Estimates, from a fitted model

Columns: ML-estimated bulk modulus [GPa]; ML-estimated Debye temperature [K]; ML-estimated shear modulus [GPa]
HfP<sub>2</sub>S<sub>7</sub>: 15.6 210 11.2
Ru0.95Sc0.05Mn0.95P: 166 411 89
Zr<sub>4</sub>Pd<sub>2</sub>S (zirconium palladium sulfide): 136 208 38.5
SmCdPO: 99 321 49.0
Hg<sub>0.95</sub>Ga<sub>0.05</sub> intermetallic: 34.3 84.3 7.5
InAu<sub>3</sub>O<sub>6</sub> (indium gold oxide): 130 289 48.3
cubic Zn<sub>0.43</sub>Ca<sub>0.57</sub>O (zinc calcium oxide) (Fm-3m, cubic): 123 522 67
cubic PdAs (palladium arsenide) (Fm-3m, cubic): 119 230 32.4